Estimated by a model fitted to DFT

wurtzite GaN in P63mc, nearest-neighbour configuration of one Co atom in an interstitial position and a single Fe atom replacing Ga / estimated HSE06 (remark: shallow levels aren't counted) / +2/+1 level, VBM-referenced 1.26 eV
AlAs in F-43m, interstitial Si atoms with charge -2, zinc-blende / ML-predicted r2SCAN / migration barrier 0.89 eV
A-La2O3, nearest-neighbour pair of Cl at a site normally held by O and the S-on-O substitution / ML-HSE06 (remark: shallow levels aren't counted) / +3/+1 ionization level above the VBM 2.01 eV
GaP in F-43m, arsenic migration by the interstitial mechanism, zinc-blende, charge +3 / ML-r2SCAN / migration enthalpy 1.54 eV
rock-salt MgO, Be atom at an interstitial site beside Na replacing a Mg atom / surrogate HSE06 (remark: shallow levels aren't counted) / +1/-1 level relative to the VBM 5.89 eV
θ-Al2O3, complex of Mg substituting for Al and a Na atom occupying an Al site / ML-HSE06 (remark: shallow levels aren't counted) / transition level below conduction band (-2/-3) 4.19 eV
hexagonal GeO2, Fe-on-Ge substitution immediately neighbouring the Sn-on-Ge substitution / estimated HSE06 (remark: shallow levels aren't counted) / +1/0 level below the conduction band minimum 4.31 eV
InGaZnO4 in P2/m, Co_i interstitial beside Sr on the Ga site, an ordered alloy / ML-estimated HSE06 / pair binding energy for a Fermi level at mid-gap 0.96 eV
rutile TiO2 in P42/mnm, Ba_Ti-Cu_i complex / ML-predicted HSE06 / fixed-charge binding energy (q = +1) 0.29 eV
ZnS, interstitial Mo in the 0 charge state, zinc-blende / surrogate r2SCAN / migration enthalpy 1.14 eV
4H-SiC, Ag on Si's site next to interstitial Cr / ML-HSE06 / energy gain upon Ag_Si(-3) + Cr_i(+1) → Ag_Si–Cr_i(-2) 2.37 eV
wurtzite AlN, Pd_int in charge state +2 / ML-predicted HSE06 / activation energy for migration 1.61 eV
rutile SnO2, one Ca atom in place of a host Sn atom adjacent to substitutional Sb on the Sn site / ML-HSE06 / E_B (neutral) 2.69 eV
diamond cubic Si, Cr_Si-N_i complex / ML-HSE06 / binding energy (positive if they attract) (Cr_Si(0) + N_i(-1) → Cr_Si–N_i(-1)) 0.89 eV
cubic Y2O3 in Ia-3, complex of a single C atom replacing O and a single Al atom replacing Y at nearest-neighbour separation / surrogate HSE06 / binding energy of the complex formed via Al_Y(0) + C_O(+1) → Al_Y–C_O(+1) 1.77 eV
zinc-blende BAs, substitutional Sn on the B sublattice next to Ti substituting for B / ML-estimated HSE06 / binding energy (positive if they attract) (Sn_B(+1) + Ti_B(+1) → Sn_B–Ti_B(+2)) -0.37 eV
baddeleyite-type HfO2, first-neighbour pair formed by the Be interstitial and a single Be interstitial / ML-predicted HSE06 / neutral binding energy 0.71 eV
2H-WSe2, Al replacing a W atom next to Hf replacing a W atom / ML-estimated HSE06 / binding energy (positive if they attract) (Al_W(-1) + Hf_W(-2) → Al_W–Hf_W(-3)) -0.52 eV
h-BN in P63/mmc, nearest-neighbor pair of a Li atom occupying a B site and Ga replacing a B atom / ML-estimated HSE06 / reaction energy gain for Ga_B(0) + Li_B(-1) → Ga_B–Li_B(-1) 0.63 eV
HfZrO4 in Pc, Ca on Zr's site next to interstitial O, an ordered alloy / surrogate HSE06 / equilibrium binding energy at mid-gap 0.01 eV
ZnO, O-site C with an adjacent O vacancy in the +2 charge state, wurtzite / surrogate r2SCAN / migration barrier 1.65 eV
bulk 2H-MoS2, C_i-Ni_i complex / ML-estimated HSE06 (remark: shallow levels aren't counted) / ε(0/-1) − E_V 1.19 eV
beta-Si₃N₄ in No. 176, vanadium in an interstitial position adjacent to O incorporated on the N sublattice / estimated DFT-HSE06 / binding energy Eb (positive if bound) for (O_N–vanadiumᵢ)•• formed from O_N• + vanadiumᵢ• -0.64 eV
diamond (C), N at an interstitial site paired with the B-on-C substitution at nearest-neighbour distance / ML-HSE06 / complex binding energy, B_C(-1) + N_i(+1) → B_C–N_i(0) 2.01 eV